tetragonal BaNb2O6 in P42/mnm, no. 136 was studied in ML-r2SCAN + SOC, where its spin-splitting coefficient αCB equals 0.000 eV Å.

Within ML-r²SCAN, tetragonal Ba3Ta4OsO15 in P4/mbm, no. 127 is found to have a mean atomic volume of 14 Å³/atom.